A fitted model's guesses for known or invented materials.

With ML-r²SCAN+rVV10, we obtain for Y₄RhTe₂S (P2/m, no. 10) a net moment of 0.001 μB/atom.
Calculations on Mg₃B₂N₃ (P2/m, no. 10) with ML-DFT-r2SCAN yield a lowest plasmon of 3.7 eV.
Calculations on CaMo(RuO₃)₂ (C2/c, no. 15) with ML-r²SCAN+U yield a density of 6.04 g/cm³.
Calculations on Zr2Mn (C2/m) with ML-DFT-r2SCAN yield a permittivity at 633 nm (ε2) of 23.5.
Calculations on Sc₃In₂Ga₃P₈ (P2₁, no. 4) with ML-r²SCAN+rVV10 shifted to the HSE06 gap yield a direct absorption at 589 nm of 0.9 per μm.
With ML-DFT-r2SCAN, we obtain for TiTa₂Sn (P4mm, no. 99) a width of hyperbolic range of 0.000 eV.
With ML-DFT-r2SCAN, we obtain for TiPtAl₂ (Cmme, no. 67) a permittivity at 633 nm (ε1) of -0.4.
With ML-DFT-HSE06, we obtain for TiGe₂PtO₈ (C2, no. 5) a density of 6.49 g/cm³.
Calculations on MgPtAuZn (I-4m2) with ML-DFT-r2SCAN yield a states at Fermi level of 0.247 per eV per atom.
With ML-DFT-r2SCAN, we obtain for Sr4AlGa2Ag6 (Pmm2) a permittivity at 633 nm (ε1) of -8.2.
With ML-DFT-r2SCAN, we obtain for La12Ti6Bi (Im-3) a volume of 31.5 Å³/atom.
Calculations on MnP (Pm-3m) with ML-DFT-r2SCAN yield a zero point energy of 46.1 meV/atom.
Calculations on Rh₄Fe₂O (Fd3̄m, no. 227) with ML-DFT-r2SCAN yield a log moment slope with log volume of 0.45.
Calculations on LaMoS₃ (R3̄c, no. 167) with ML-DFT-r2SCAN yield a cohesive energy of 5.25 eV/atom.
With ML-DFT-r2SCAN, we obtain for La₆SiN₄ (Cmcm, no. 63) a cohesive energy of 5.58 eV/atom.
Calculations on Ba₃MgN (Pm3̄m, no. 221) with ML-r²SCAN+rVV10 yield a lowest plasmon of 6.6 eV.